Surrogate-model predictions

β-Ga2O3, La in place of one Ga atom next to an extra, interstitial Be atom by ML-HSE06 => binding energy when E_F lies at the conduction band's bottom 0.22 eV
germanium, interstitial Mn immediately neighbouring substitutional Bi on the Ge site by ML-predicted HSE06 => binding energy of the pair in charge state 0 0.25 eV
monoclinic HfO2, one N atom in an interstitial position in the first coordination shell of the V_O defect by ML-estimated HSE06 => reaction energy gain for v_O(+2) + N_i(+3) → v_O–N_i(+5) -0.52 eV
diamond, complex of a Co interstitial and a Li interstitial by estimated HSE06 => binding energy (positive if they attract) (Co_i(-1) + Li_i(0) → Co_i–Li_i(-1)) 2.3 eV
cubic BN, F_N-Zn_B complex by ML-HSE06 => charge-neutral pair binding energy 5.29 eV
3C-SiC (F-43m), nearest-neighbor pair of F at a Si site and F at a C site by ML-estimated HSE06 => binding energy (Fermi level at the valence band's top) 0.3 eV
zinc-blende GaSb (F-43m), interstitial Be next to interstitial vanadium (V, which isn't a vacancy) by estimated HSE06 => binding energy of the complex (energy released on pairing) for Be_i^0 + vanadium_i^0 ⇌ (Be_i-vanadium_i)^0 0.67 eV
InGaZnO4 (P2/m), complex of one Ti atom in place of a host Zn atom and As on the Zn sublattice at nearest-neighbour separation, an ordered alloy by ML-estimated HSE06 => binding energy when E_F lies at mid-gap -0.96 eV